## thallium palladium chloride Tl2PdCl4 in #4
ML-r2SCAN+rVV10 shifted to the HSE06 gap results
n(589 nm): 2.13

## Ra2Mg7Cl18 in P-1
ML-r2SCAN shifted to the HSE06 gap results
n(589 nm): 1.74

## ScTaAl2ReMo2O14 in P1
ML-r2SCAN+U shifted to the HSE06 gap results
n(589 nm): 2.44

## CaFeV(P2O7)2 in P21/c
ML-r2SCAN+U shifted to the HSE06 gap results
n(589 nm): 1.74